## InPt3SiSn(010) surface [P21/c]
ML-r2SCAN meta-GGA results
surface energy γ: 1.2 J/m²

## AlCaO6SrTa [I-4]
ML-r2SCAN meta-GGA results
electron effective mass: 1.3 m_e

## Al0.9375Ga0.0625As0.0625Sb0.9375/Ga0.625In0.375P interface, pseudomorphic on GaSb(001)
ML-HSE06 + SOC results
remark: this method failed a lab check
ΔE_c (In0.375Ga0.625P relative to Al0.9375Ga0.0625As0.0625Sb0.9375): -0.9 eV

## yttrium/CdZnTe2 (110) contact
ML-r2SCAN meta-GGA results
interface energy: -2.1 J/m²